Learned estimates of DFT results (not simulated directly):

cubic CdSe2 (space group Pa-3)
functional: ML-r²SCAN+rVV10
electron effective mass: 0.52 electron masses

I4/mcm CuAl2(211) on C2/m Y2Si2O7(110)
functional: ML-r²SCAN+rVV10 with HSE06 band edges
remark: this method failed a lab check
electron barrier: 1.59 eV

BP(110)–WIr3 interface
functional: ML-r²SCAN with HSE06 band edges
remark: this method failed a lab check
electron barrier: 1.29 eV

glassy Ge–Si–Se (5 at.% Ge, 60 at.% Si and 35 at.% Se)
functional: ML-r²SCAN+rVV10
remark: a learned potential made the glass
formation energy: -0.09 eV/atom

Al2AsLa2 (space group Cmmm)
functional: ML-r²SCAN
predicted band gap: 0.00 eV

tetragonal AgLaOS(001) with a hexagonal BaAgP(10-10) overlayer
functional: ML-r²SCAN+rVV10 with HSE06 band edges
valence offset (film less substrate): 1.16 eV

Al4CdGe3As16S25 (space group P-1)
functional: ML-r²SCAN+rVV10
bulk modulus: 21.1 GPa

orthorhombic SiTe2 (silicon ditelluride) (space group Ibam), substitutional oxygen impurity at the tellurium site
functional: ML-HSE06
remark: further charges may be stable
transition level above valence band (+1/0): 0.01 eV

ZnxMg1−xSe (x = 0.875)/In0.0625Ga0.9375As0.8125P0.1875 heterojunction grown on GaAs(001)
functional: ML-HSE06 + SOC
remark: this method failed a lab check
electron barrier from the first layer into the second: -0.10 eV

monoclinic Rb2TlInO4 (space group P2/m)
functional: ML-r²SCAN
electron effective mass: 0.32 electron masses

hexagonal CaPd2Ga (space group P63/mmc)
functional: ML-r²SCAN
phonon-limited resistivity at 300 K: 10.7 μΩ cm

glassy AlMgZrSiOx (Al:Mg:Zr:Si = 45:23:21:11)
functional: ML-r²SCAN with HSE06's shift
remark: a learned potential made the glass; this method failed a lab check
predicted Tauc gap: 5.62 eV